{"compound": "P63mc cadmium sulfide (10-10)/P-6m2 molybdenum phosphide (0001) stack", "method": "ML-r2SCAN+rVV10", "remark": "this method failed a lab check", "work of separation [J/m²]": 2.43}
{"compound": "P-6m2 LiPd (10-11)/P-1 In4Sn3O12 (001) stack", "method": "ML-r2SCAN+rVV10", "remark": "this method failed a lab check", "work of separation [J/m²]": 2.50}
{"compound": "P63/mmc Ta2AlC (0001)/P3121 tellurium (10-10) stack", "method": "ML-r2SCAN+rVV10", "remark": "this method failed a lab check", "work of separation [J/m²]": 3.20}
{"compound": "Pm-3m FeCo(110) on Im-3m Mo(100)", "method": "ML-r2SCAN+rVV10", "remark": "this method failed a lab check", "work of separation [J/m²]": 4.40}
{"compound": "R-3 ZnGeO3(0001) on P42/mnm ZnSb2O6(100)", "method": "ML-r2SCAN+rVV10", "remark": "this method failed a lab check", "work of separation [J/m²]": 0.54}
{"compound": "P-3m1 SrZn2P2 (10-11)/Fm-3m terbium monotelluride (100) stack", "method": "ML-r2SCAN+rVV10", "remark": "this method failed a lab check", "work of separation [J/m²]": 0.81}
{"compound": "Fm-3m palladium (111)/Fm-3m cadmium oxide (100) stack", "method": "ML-r2SCAN+rVV10", "remark": "this method failed a lab check", "work of separation [J/m²]": 1.60}
{"compound": "P6/mmm hafnium diboride (0001)/Pnma antimony trisulfide (100) stack", "method": "ML-r2SCAN+rVV10", "remark": "this method failed a lab check", "work of separation [J/m²]": 3.29}
{"compound": "Pnma TcP3 (100)/R-3 magnesium titanate (10-14) stack", "method": "ML-r2SCAN+rVV10", "remark": "this method failed a lab check", "work of separation [J/m²]": 0.98}
{"compound": "P6/mmm LaZn5 (10-10)/I41/amd zirconium silicate (100) stack", "method": "ML-r2SCAN+rVV10", "remark": "this method failed a lab check", "work of separation [J/m²]": 1.26}
{"compound": "C2/m Gd3BiO3 (100)/Cmc21 strontium bismuth tantalate (100) stack", "method": "ML-r2SCAN+rVV10", "remark": "this method failed a lab check", "work of separation [J/m²]": 1.83}
{"compound": "Fd-3m PrMg2 (110)/R-3m PtCoO2 (0001) stack", "method": "ML-r2SCAN+rVV10", "remark": "this method failed a lab check", "work of separation [J/m²]": 5.53}
{"compound": "C2/m tantalum ditelluride (20-1)/I4/m Nb21S8 (110) stack", "method": "ML-r2SCAN+rVV10", "remark": "this method failed a lab check", "work of separation [J/m²]": 2.02}
{"compound": "P-3m1 titanium ditelluride (0001)/Pnma titanium monosilicide (001) stack, lattice match 2", "method": "ML-r2SCAN+rVV10", "remark": "this method failed a lab check", "work of separation [J/m²]": 0.91}
{"compound": "P4/mmm MnGa (001)/Cmcm tin selenide (010) stack", "method": "ML-r2SCAN+rVV10", "remark": "this method failed a lab check", "work of separation [J/m²]": 1.65}
{"compound": "F-43m SiC(110) on I-42d CdSnAs2(110)", "method": "ML-r2SCAN+rVV10", "remark": "this method failed a lab check", "work of separation [J/m²]": 1.72}
{"compound": "Pbam lead zirconate (001)/Fm-3m silver chloride (100) stack", "method": "ML-r2SCAN+rVV10", "remark": "this method failed a lab check", "work of separation [J/m²]": 1.14}
{"compound": "Fm-3m palladium (111)/Cmcm BaPdS2 (110) stack", "method": "ML-r2SCAN+rVV10", "remark": "this method failed a lab check", "work of separation [J/m²]": 1.44}
{"compound": "P63/mmc Ti2GaN (0001)/R-3c gallium fluoride (0001) stack, lattice match 2", "method": "ML-r2SCAN+rVV10", "remark": "this method failed a lab check", "work of separation [J/m²]": 3.79}
{"compound": "P4/mmm TiAlN2 (001) [rock salt (100)]/F-43m silicon carbide (111)B stack", "method": "ML-r2SCAN+rVV10", "remark": "this method failed a lab check", "work of separation [J/m²]": 3.84}
{"compound": "P42/nmc zirconia (001)/F-43m zinc telluride (110) stack, lattice match 2", "method": "ML-r2SCAN+rVV10", "remark": "this method failed a lab check", "work of separation [J/m²]": 0.39}
{"compound": "Cmcm niobium monoboride (001)/Pna21 cadmium diphosphide (100) stack", "method": "ML-r2SCAN+rVV10", "remark": "this method failed a lab check", "work of separation [J/m²]": 2.13}
{"compound": "Pm-3m SrHg(100) on I4/mmm Ba2ZrO4(001), fit 2", "method": "ML-r2SCAN+rVV10", "remark": "this method failed a lab check", "work of separation [J/m²]": 0.71}
{"compound": "Im-3m W(110) on Pm-3m Rb3AuO(100)", "method": "ML-r2SCAN+rVV10", "remark": "this method failed a lab check", "work of separation [J/m²]": 1.52}
{"compound": "P42/mnm GeO2(100) on R-3m RbDyS2(0001)", "method": "ML-r2SCAN+rVV10", "remark": "this method failed a lab check", "work of separation [J/m²]": 0.39}
{"compound": "Pm-3m ScPt(110) on R-3m KLaS2(10-14)", "method": "ML-r2SCAN+rVV10", "remark": "this method failed a lab check", "work of separation [J/m²]": 0.97}
{"compound": "Pmc21 ScAlN2 (010) [wurtzite (10-10)]/Pnma distrontium germanide (001) stack", "method": "ML-r2SCAN+rVV10", "remark": "this method failed a lab check", "work of separation [J/m²]": 1.38}
{"compound": "Fm-3m lead telluride (100)/P63mc magnesium telluride (10-10) stack", "method": "ML-r2SCAN+rVV10", "remark": "this method failed a lab check", "work of separation [J/m²]": 0.41}
{"compound": "R-3m copper indium oxide (01-12)/Pnnm calcium bromide (010) stack", "method": "ML-r2SCAN+rVV10", "remark": "this method failed a lab check", "work of separation [J/m²]": 0.62}
{"compound": "P-4m2 AlInP2 (100) [zincblende (110)]/F-43m cadmium sulfide (110) stack", "method": "ML-r2SCAN+rVV10", "remark": "this method failed a lab check", "work of separation [J/m²]": 1.68}
{"compound": "C2/m indium disilicate (110)/P-1 HZO (001) [baddeleyite (001)] stack", "method": "ML-r2SCAN+rVV10", "remark": "this method failed a lab check", "work of separation [J/m²]": 1.91}
{"compound": "Fm-3m gadolinium antimonide (100)/I41/amd lutetium orthovanadate (100) stack", "method": "ML-r2SCAN+rVV10", "remark": "this method failed a lab check", "work of separation [J/m²]": 0.86}